Estimates, from a fitted model

Each compound, then its ML-estimated heat of formation [eV per atom]
Cs2V4Zn2SO16 | -2.21
Mg(GaH₄)₂ | 0.00
Y₂PCl₃O₁₀ | -1.57
Ga4CO4 | -1.72
Ag₈SnTe₆ | -0.17
Zr₃Al₃ScC₆ | -0.77
Ba2SO5 | -2.69
Al₂CoZn | -0.38
CoCu | 0.07
O₆Te | -0.25
Gd3Sb7 | -0.80
NdW₂ | 0.14
Ba₂MnN₃ | -0.84
Li7SbSe6 | -1.10
HfCo₃ | -0.31
BaMg(SiO₃)₂ | -3.32